These calculated values have been blurred a little, so none is exact

{"formula": "InP", "sg": "F-43m", "case": "Sn(i) [+2], zinc-blende", "xc": "approximate r2SCAN", "energy barrier for diffusion (excluding formation) (in all three dimensions) [eV]": 0.83}
{"formula": "quartz-type GeO2", "case": "substitutional N on the O sublattice diffusing with a O vacancy [-1]", "xc": "approximate r2SCAN", "remark": "At the highest saddle the closed shell isn't the lowest electronic state", "migration energy (in all three dimensions) [eV]": 3.39}
{"formula": "HfO2", "sg": "P21/c", "case": "F(i)^+1, monoclinic", "xc": "approximate r2SCAN", "remark": "The r2SCAN search in 96 sites also met a path whose top is at only about 1.8 eV; At the highest saddle the closed shell isn't the lowest electronic state; If the spin changes on the way, to 2 unpaired electrons, the barrier in r2SCAN could be as low as 1.86 eV; If the spin changes on the way, to 2 unpaired electrons, the barrier in HSE06 could be as low as 2.31 eV", "kinetic barrier to long-range diffusion (within the (1 0 0) plane) [eV]": 2.23}
{"formula": "TiN", "sg": "Fm-3m", "case": "Co migration by the vacancy mechanism, rock-salt, on Ti's site, paired with a vacancy of Ti", "xc": "approximate r2SCAN", "remark": "The lowest form has the vacancy as far from the guest as the definition allows, so they may repel, and be kept together only by the definition", "migration barrier (in all three dimensions) [eV]": 2.88}
{"formula": "Ti", "sg": "P63/mmc", "case": "mobile interstitial B, hcp", "xc": "approximate r2SCAN", "migration barrier (within the (0 0 1) plane) [eV]": 1.56}
{"formula": "ZnSe", "sg": "F-43m", "case": "Zr interstitial in charge state +2, zinc-blende, unpaired electrons: 2", "xc": "approximate r2SCAN", "remark": "The search reached its limit of time before it had tried every likely hop, so a lower path is likelier than usual; If the spin changes on the way, to 0 unpaired electrons, the barrier in r2SCAN could be as low as 0.74 eV; If the spin changes on the way, to 0 unpaired electrons, the barrier in HSE06 could be as low as 0.90 eV", "hopping barrier for long-range diffusion (in all three dimensions) [eV]": 1.35}
{"formula": "BeO", "sg": "P63mc", "case": "Ge_int with charge 0, wurtzite", "xc": "approximate r2SCAN", "migration barrier (within the (0 0 1) plane) [eV]": 0.47}
{"formula": "zinc-blende GaAs", "case": "S on As moving with a neighbouring V_As in charge state -2", "xc": "approximate HSE06", "migration enthalpy (in all three dimensions) [eV]": 2.82}